# Neural-network predictions for possibly hypothetical materials (not first-principles results)

formula & space group & method & shear modulus [GPa] \\
\hline
trigonal NbVNiIrPt₃ & P3m1 & ML-r2SCAN & 110 \\